Estimates, from a fitted model

The ML-estimated a-axis lattice constant of Tl13Rh4Ba3 [#223] is 7.63 ångströms. The ML-estimated Young modulus of Ti0.97V0.03C is 553 GPa.